Neural-network predictions for known or invented materials (not simulated directly):

ML-r²SCAN predicts that the Rh–V exchange defect in intermetallic Y$_{16}$VRh$_{15}$ (space group Fm$\bar{3}$m, cubic) (charge: 0) has a formation energy of a pair of neighbouring anti-site defects of 0.57 eV.
ML-r²SCAN predicts that B$_{36}$Be$_{3}$Cr$_{2}$GaPa$_{6}$ (space group Amm2, orthorhombic) has a shear modulus of elasticity of 183 GPa.
ML-r2SCAN+rVV10 predicts that calcium selenogallate (CaGa$_{2}$Se$_{4}$) (space group I422, tetragonal) has a predicted energy gap of 2.08 eV.
ML-r2SCAN with HSE06's shift predicts that amorphous Y48Si28B24 oxide (remark: a learned potential made the glass; this method failed a lab check) has a predicted Tauc gap energy E$_{T}$ of 6.27 eV.
ML-r²SCAN predicts that the Al$_{2}$O$_{3}$–RuAl interface (remark: a learned potential made the glass) has a work of separation W$_{sep}$ without relaxation of 1.94 J/m².
ML-r²SCAN gives CuO$_{4}$SbTl$_{2}$ (space group P2$_{1}$/c, monoclinic) a ΔH$_{f}$ of -1.07 eV atom⁻¹.
ML-r2SCAN+U, with HSE06's ε∞ gives AlFeNa$_{2}$O$_{12}$Si$_{4}$ (space group C2, monoclinic) an ε(0) of 8.1.
ML-r²SCAN predicts that niobium palladium phosphide (NbPd$_{5}$P) (space group P2$_{1}$2$_{1}$2$_{1}$, orthorhombic) has a plasma frequency ω$_{p}$ of 2.30 eV.
ML-HSEsol gives lithium hafnium sulfide (Li$_{4}$HfS$_{4}$) (space group Pnma, orthorhombic) a predicted energy gap of 4.24 eV.
ML-r²SCAN gives the (130) surface of FeNb2S4 (space group Pnnm) (from the bulk band edges) an ionization energy of 4.72 eV.
ML-r2SCAN+rVV10 with HSE06 band edges gives Cl on Te's site in TeO2 (space group C2/c) (in the growth that favours it most) (remark: further charges may be stable) a formation energy with the Fermi level at midgap of 2.76 eV.
ML-r²SCAN gives NaCuSbS4 (space group I4/mcm) a hole mass of 2.04 m_e.
ML-r²SCAN predicts that intermetallic Ta$_{2}$Ni$_{3}$Ir$_{3}$ (space group Pmmm, orthorhombic) has a shear modulus of elasticity of 146 GPa.
ML-r2SCAN+rVV10 predicts that amorphous Ti$_{0.52}$Ta$_{0.34}$Si$_{0.14}$O$_{0.87}$N$_{0.87}$ (remark: a learned potential made the glass) has a mass density (ρ) of 5.95 g/cm3.
ML-r²SCAN gives ZnNi2RuRh3S4O8 (space group Pmmn) (remark: without LO-TO splitting) a highest phonon wavenumber at q = 0 (without LO–TO splitting) of 753 1/cm.
ML-r²SCAN predicts that the HfO$_{2}$–CoCd interface, interfacial oxygen 4.5 nm⁻² (remark: a learned potential made the glass; this method failed a lab check) has an effective work function of 4.66 eV.